A neutral Co monovacancy (V_Co) in CoPd2 in I4/mmm, #139 was studied in ML-DFT (r2SCAN), where its total magnetic moment change ΔM upon vacancy formation equals -2.161 μ_B.
A neutral As monovacancy (V_As) in Dy7Lu4As3Se8S4 in P1, #1 was studied in ML-DFT (r2SCAN) (remark: 4f moments left out), where its total magnetic moment change ΔM upon vacancy formation equals 0.011 μ_B.
Within ML-DFT (r2SCAN), a neutral Te monovacancy (V_Te) in Th4MgCd7Te14Se2 in P21/c, #14 is found to have a total magnetic moment change ΔM upon vacancy formation of -0.004 μ_B.
Within ML-r2SCAN+U, a neutral O monovacancy (V_O) in Cs9Rb5Ru6Cl2O32 in P-43m, #215 is found to have a total magnetic moment change ΔM upon vacancy formation of 0.009 μ_B.
Within ML-DFT (r2SCAN), a neutral N monovacancy (V_N) in SrRhN in Pnma, #62 is found to have a total magnetic moment change ΔM upon vacancy formation of 0.079 μ_B.
Within ML-DFT (r2SCAN), a neutral O monovacancy (V_O) in SrMo2O6 in P-31m, #162 is found to have a total magnetic moment change ΔM upon vacancy formation of 0.659 μ_B.
A neutral Te monovacancy (V_Te) in NaCa3GaAs2Te2 in P21/c, #14 was studied in ML-r2SCAN+rVV10, where its total magnetic moment change ΔM upon vacancy formation equals 0.001 μ_B.
Within ML-r2SCAN+rVV10, a neutral Nb monovacancy (V_Nb) in Nb4Zn3CuSi4 in R-3m, #166 is found to have a total magnetic moment change ΔM upon vacancy formation of 0.000 μ_B.
A neutral Se monovacancy (V_Se) in stannite Cu2CoGeSe4 was studied in ML-DFT (r2SCAN), where its total magnetic moment change ΔM upon vacancy formation equals 0.005 μ_B.
A neutral O vacancy in CrGeO2 in R-3m was studied in ML-DFT (r2SCAN), where its total magnetic moment change ΔM upon vacancy formation equals 0.008 μ_B.
Within ML-DFT (r2SCAN), a neutral N monovacancy (V_N) in LiZr2N3 in P1, #1 is found to have a total magnetic moment change ΔM upon vacancy formation of 0.000 μ_B.
A neutral N vacancy in La5Ti3N8 in R-3m was studied in ML-DFT (r2SCAN), where its total magnetic moment change ΔM upon vacancy formation equals 0.001 μ_B.
Within ML-r2SCAN+U, a neutral O monovacancy (V_O) in PrFe3(AlO3)4 in R32, #155 (remark: 4f moments left out) is found to have a total magnetic moment change ΔM upon vacancy formation of 0.003 μ_B.
A neutral O monovacancy (V_O) in Ba2NiMoO6 in Fm-3m, #225 was studied in ML-r2SCAN+U, where its total magnetic moment change ΔM upon vacancy formation equals 1.546 μ_B.
Within ML-DFT (r2SCAN), a neutral Mg vacancy in YPd3Mg2 in P63/mmc is found to have a total magnetic moment change ΔM upon vacancy formation of 0.000 μ_B.
A neutral S monovacancy (V_S) in rhenium sulfide selenide (ReSeS) in C2/c, #15 was studied in ML-DFT (r2SCAN), where its total magnetic moment change ΔM upon vacancy formation equals 0.000 μ_B.
Within ML-DFT (r2SCAN), a neutral As monovacancy (V_As) in AsPdSe in P213, #198 is found to have a total magnetic moment change ΔM upon vacancy formation of -0.002 μ_B.
A neutral N vacancy in ErTaN2 in Pnma was studied in ML-DFT (r2SCAN) (remark: 4f moments left out), where its total magnetic moment change ΔM upon vacancy formation equals 0.003 μ_B.
Within ML-r2SCAN+U, a neutral S monovacancy (V_S) in Ni2CoS2(BS3) in Pbam, #55 is found to have a total magnetic moment change ΔM upon vacancy formation of 0.009 μ_B.
Within ML-DFT (r2SCAN), a neutral N monovacancy (V_N) in Hf3N in R-3c, #167 is found to have a total magnetic moment change ΔM upon vacancy formation of -0.003 μ_B.
Within ML-DFT (r2SCAN), a neutral Ni monovacancy (V_Ni) in NiAl2 in I4/mmm, #139 is found to have a total magnetic moment change ΔM upon vacancy formation of 0.002 μ_B.
Within ML-r2SCAN+rVV10, a neutral N vacancy in Ca3PN in Pnma is found to have a total magnetic moment change ΔM upon vacancy formation of -0.001 μ_B.
Within ML-r2SCAN+rVV10, a neutral Se vacancy in Pb6In2As2Se5 in P63/mmc is found to have a total magnetic moment change ΔM upon vacancy formation of -0.001 μ_B.
Within ML-DFT (r2SCAN), a neutral O monovacancy (V_O) in BaTa6O16 in Amm2, #38 is found to have a total magnetic moment change ΔM upon vacancy formation of 0.004 μ_B.